Machine-learning estimates, not calculations

Calculations on TiO (001) on top of Sn (110) with surrogate r2SCAN+rVV10 yield a work of separation (WoS) of 1.6 J m⁻². With surrogate r2SCAN+rVV10, we obtain for La10Si8O3 (10-10) on top of Tl (10-10) a work of separation (WoS) of 1.3 J m⁻². With surrogate r2SCAN+rVV10, we obtain for SrRuO3 (010) on top of NbSb2 (001) a work of separation (WoS) of 3.5 J m⁻². With surrogate r2SCAN+rVV10, we obtain for α-W (100) on top of PtSe2 (0001) a work of separation (WoS) of 2.6 J m⁻². With surrogate r2SCAN+rVV10, we obtain for LaCuO3 (01-12) on top of TmMg (100) a work of separation (WoS) of 7.9 J m⁻². Calculations on PdGe (111) on top of RbHoO2 (10-11) with surrogate r2SCAN+rVV10 (remark: this method failed a lab check: work of separation) yield a work of separation (WoS) of 1.1 J m⁻². Calculations on Mg(0001) on Re-ended ReB2(0001) (rhenium diboride structure) with surrogate r2SCAN+rVV10 (remark: this method has passed no lab check, and failed one on pairs that react) yield an interfacial cleavage energy of 2.8 J m⁻². With surrogate r2SCAN+rVV10, we obtain for Ru (10-11) on top of Y2C (0001) a work of separation (WoS) of 3.7 J m⁻². Calculations on TlBr (110) on top of Mg2Ge (111) with surrogate r2SCAN+rVV10 yield a work of separation (WoS) of 0.6 J m⁻². With surrogate r2SCAN+rVV10, we obtain for Pd3Sn (100) on top of PdTe (10-10) a work of separation (WoS) of 2.2 J m⁻². Calculations on AuSn (10-11) on top of BaAgSb (0001) with surrogate r2SCAN+rVV10 (remark: this method failed a lab check: work of separation) yield a work of separation (WoS) of 1.1 J m⁻². With surrogate r2SCAN+rVV10, we obtain for P-3m1 Ge2As2Te5(0001) on F-43m BeS(111)A a work of separation (WoS) of 0.3 J m⁻². Calculations on Pm-3m MgAg(110) on R-3c Ni3C(11-23) with surrogate r2SCAN+rVV10 yield a work of separation (WoS) of 2.9 J m⁻². Calculations on PtSn2 (111) on top of hexagonal CdS (10-10) with surrogate r2SCAN+rVV10 (remark: this method failed a lab check: work of separation) yield a work of separation (WoS) of 0.6 J m⁻². Calculations on Cu2GeTe3 (010) on top of ZnAl2O4 (100) with surrogate r2SCAN+rVV10 (remark: this method failed a lab check: work of separation) yield a work of separation (WoS) of 1.1 J m⁻². With surrogate r2SCAN+rVV10, we obtain for Sc2C (0001) on top of RbErO2 (10-14) (remark: this method failed a lab check: work of separation) a work of separation (WoS) of 1.3 J m⁻². With surrogate r2SCAN+rVV10, we obtain for Fd-3m Bi2Ir2O7(100) on C2/c BiVO4(010) (remark: this method failed a lab check: work of separation) a work of separation (WoS) of 1 J m⁻². With surrogate r2SCAN+rVV10, we obtain for HfB2 (10-11) on top of Ti2AlC (0001) a work of separation (WoS) of 4.2 J m⁻². With surrogate r2SCAN+rVV10, we obtain for Au (110) on top of ZrTe3 (001) a work of separation (WoS) of 1.3 J m⁻². Calculations on SrMoO4 (001) on top of YScO3 (100) with surrogate r2SCAN+rVV10 yield a work of separation (WoS) of 1.1 J m⁻². Calculations on Pnma BaCeO3(010) on F-43m AlSb(110) with surrogate r2SCAN+rVV10 yield a work of separation (WoS) of 0.9 J m⁻². With surrogate r2SCAN+rVV10, we obtain for Re (0001) on top of RuO2 (100) a work of separation (WoS) of 3.4 J m⁻². With surrogate r2SCAN+rVV10, we obtain for YbSi2 (11-20) on top of Be (0001) a work of separation (WoS) of 1.7 J m⁻². Calculations on ScAs (100) on top of KErS2 (10-11) with surrogate r2SCAN+rVV10 (remark: this method failed a lab check: work of separation) yield a work of separation (WoS) of 0.5 J m⁻². Calculations on In (110) on top of ε-GaSe (0001) with surrogate r2SCAN+rVV10 (remark: this method failed a lab check: work of separation) yield a work of separation (WoS) of 0.3 J m⁻². Calculations on TiB2 (10-12) on top of Zn2SnO4 (001) [spinel (100)] with surrogate r2SCAN+rVV10 (remark: this method failed a lab check: work of separation) yield a work of separation (WoS) of 3 J m⁻². Calculations on P63/mmc Tm(0001) on R-3m CuGaO2(01-12) with surrogate r2SCAN+rVV10 (remark: this method failed a lab check: work of separation) yield a work of separation (WoS) of 3.5 J m⁻². Calculations on YSe (100) on top of AgGaS2 (101) with surrogate r2SCAN+rVV10 (remark: this method failed a lab check: work of separation) yield a work of separation (WoS) of 1.4 J m⁻². Calculations on Ba2PbO4 (001) on top of BeS (100) with surrogate r2SCAN+rVV10 yield a work of separation (WoS) of 1.7 J m⁻². Calculations on I4/mcm Nb5Ge3(110) on P4/mbm Hf3Ge2(110) with surrogate r2SCAN+rVV10 yield a work of separation (WoS) of 4 J m⁻². With surrogate r2SCAN+rVV10, we obtain for W2C (101) on top of HfB2 (10-11) a work of separation (WoS) of 4.6 J m⁻². Calculations on K2SO4 (100) on top of Al4C3 (0001) with surrogate r2SCAN+rVV10 yield a work of separation (WoS) of 0.4 J m⁻².